compound & symmetry & system & method & remark & result \\
\hline
SrNiIrB$_2$ & P$\bar{6}$m2, #187 & - & ML-r2SCAN meta-GGA & - & bulk modulus 144 GPa \\
Sc7Ir18 & R-3m & - & ML-r2SCAN meta-GGA & - & bulk modulus 250 GPa \\
palladium in rhodium at 650 K & - & - & ML-r2SCAN meta-GGA & - & free energy of segregation to grain boundaries -0.24 eV \\
GaZrSbO$_6$ & P4$_2$nm, #102 & (100) facet, from the bulk band edges & ML-r2SCAN meta-GGA & - & ionization potential 8.27 eV \\
Ge4SeS3 & P-1 & As on Ge's site & an ML model of the study of a defect (r²SCAN+rVV10, against HSE06's band edges) & further charges may be stable & defect's formation energy in mid-gap, under the growth that favours it 1.14 eV \\
Y$_3$TiCu$_5$Ge$_2$Rh$_4$ & Pbam, #55 & - & ML-r2SCAN meta-GGA & - & shear modulus 55 GPa \\
ZnCo$_2$Fe$_3$(VO$_4$)$_6$ & R3, #146 & - & ML-r²SCAN+U & - & predicted band gap 1.12 eV \\
Tl$_2$S & Cmce, #64 & - & ML-r²SCAN+rVV10 & - & mean electron mass 0.28 electron masses \\